Calculated results with some random noise added

Hf-site Si neighboring O-site C in Hf1 O2 in Pca2₁ was studied in approximate hybrid DFT (HSE06), where its association energy for neutral pair from neutral constituents (positive = bound) equals 2.23 eV.
Hf-site Y neighboring Hf-site Sr in Hf1 O4 Zr1 in Pc (modeled as an ordered alloy) was studied in approximate hybrid DFT (HSE06), where its association energy for neutral pair from neutral constituents (positive = bound) equals 0.45 eV.
Within approximate hybrid DFT (HSE06), Ga on Al's site next to a vacancy of Al in theta-Al2O3 in C2/m (remark: Ga_Al–v_Al(-3) may not be converged; v_Al(-3) may not be converged) is found to have an association energy for (Ga_Al-V_Al)[3-] formed from Ga_Al[0] + V_Al[3-] (positive = bound) of 0.2 eV.
Within approximate DFT (r2SCAN), Hᵢ migration in α-quartz GeO₂ (1+ charge state) is found to have a migration energy (E_m) for three-dimensional transport of 0.51 eV.
Within approximate DFT (r2SCAN), Ta migration by the interstitial mechanism in SiC in P63mc (4H, charge 0, unpaired electrons: 1) is found to have a barrier to migration along the (0 0 1) plane of 2.35 eV.
Beᵢ migration in α-quartz SiO₂ (2+ charge state) was studied in approximate DFT (r2SCAN), where its migration energy (E_m) parallel to [0 0 1] equals 0.25 eV.
Within approximate hybrid DFT (HSE06), substitutional Pt neighboring substitutional B in Si is found to have an association energy for (B_Si-Pt_Si)[-] formed from B_Si[-] + Pt_Si[0] (positive = bound) of 0.12 eV.